{"formula": "Zr6As2S", "sg": "C2/m", "xc": "ML-HSE06 hybrid DFT", "predicted bandgap [eV]": 0.00}
{"formula": "film of Pm-3m ScAl3(100) on C2/m As2Te3(100)", "xc": "ML-r2SCAN+rVV10", "remark": "this method failed a lab check", "work of interfacial separation [J/m²]": 1.24}